Values estimated by a neural network for possibly hypothetical materials

Mn2NbCrO6 (R3) was studied in ML-r²SCAN+U, where its effective hole mass equals 6.2 m_e.
Within ML-r²SCAN+U, the NiTiY2O6(111) surface (P2_1/c) is found to have a VBM depth below vacuum of 6.21 eV.
Within ML-r²SCAN+rVV10, V(O2)F2 (C2/m) is found to have an effective hole mass of 12.2 m_e.
Cs2YAcS4 (P2/m) was studied in ML-r²SCAN+rVV10, where its electron band mass equals 0.55 m_e.
Within ML-r²SCAN+rVV10 with HSE06 band edges, monolayer GaS on TaSe2 (remark: this method failed a lab check) is found to have an electron injection barrier of 1.95 eV.
Within ML-HSE06 with spin-orbit coupling where it matters, averaged at 300 K, over all directions, MgCdTe2 (I-42d) is found to have a direction-averaged hole mass from HSE06 of 0.74 m_e.
CsRbSnS3 (P1) was studied in ML-r²SCAN+rVV10, where its effective hole mass equals 3.7 m_e.
Within ML-DFT (r2SCAN), 49TiO2-31MgO-20ZrO2 glass (mol%) (remark: a learned potential made the glass) is found to have a dielectric constant κ (static) of 22.4.
A Hg-on-P antisite in Si2HgAs18P2 (P2_1/c) (growth conditions most conducive to defect formation) was studied in ML-r²SCAN with HSE06 band edges (remark: further charges may be stable), where its formation energy for EF in the middle of the band gap equals 0.89 eV.
Within ML-r²SCAN and r²SCAN+rVV10, CsDyCdSe3 (Cmcm) is found to have a high-frequency relative permittivity of 5.13.
CuH9C9INO2 (P21/c) was studied in ML-r²SCAN+rVV10, where its effective hole mass equals 5.2 m_e.
NaTiF4 (P4/nmm) was studied in ML-r²SCAN+U and HSE06, where its εs equals 7.6.